Surrogate-model predictions

Calculations on Fddd TiGe2(001) on Im-3m Fe(100) with ML-predicted r2SCAN+rVV10 yield a W_sep of 3.78 J/m².

With ML-predicted r2SCAN+rVV10, we obtain for Pd2Si(11-21) on CsBr(110) (remark: this method failed a lab check: work of separation) a W_sep of 0.49 J/m².

Calculations on W2C(101) on β-Co(110) with ML-predicted r2SCAN+rVV10 yield a W_sep of 5.04 J/m².

With ML-predicted r2SCAN+rVV10, we obtain for I4/mcm Co2B(211) on Fd-3m C(110) (remark: this method failed a lab check: work of separation) a W_sep of 4.48 J/m².

Calculations on Bi(01-12) on TmIn3(110) with ML-predicted r2SCAN+rVV10 yield a W_sep of 1.2 J/m².

With ML-predicted r2SCAN+rVV10, we obtain for Ta3AlC2(0001) on NdCd(111) a W_sep of 3.23 J/m².

With ML-predicted r2SCAN+rVV10, we obtain for P-4m2 AlGaAs2(100) [zincblende (110)] on Pnma P2O5(100) a W_sep of 0.35 J/m².

Calculations on P42/nmc HfO2(001) on I41/a CaWO4(001) with ML-predicted r2SCAN+rVV10 yield a W_sep of 2.35 J/m².

With ML-predicted r2SCAN+rVV10, we obtain for P6222 NbSi2(10-10) on P21/m V2O5(001) (remark: this method failed a lab check: work of separation) a W_sep of 2.62 J/m².

Calculations on Ag(110) on Te(10-10) with ML-predicted r2SCAN+rVV10 (remark: this method failed a lab check: work of separation) yield a W_sep of 1.11 J/m².

Calculations on Ag3AsS3(11-20) on AlSb(100) with ML-predicted r2SCAN+rVV10 yield a W_sep of 1.27 J/m².

With ML-predicted r2SCAN+rVV10, we obtain for TiN(100) on BaZnF4(010) (remark: this method failed a lab check: work of separation) a W_sep of 0.57 J/m².